## amorphous Si82Mg18 oxynitride with 13% N
ML-r2SCAN meta-GGA results
remark: a learned potential made the glass
predicted gap with tail states: 3.9 eV

## Si19As18S63 glass
ML-r2SCAN+D3 results
remark: a learned potential made the glass
predicted gap without tail states: 2.6 eV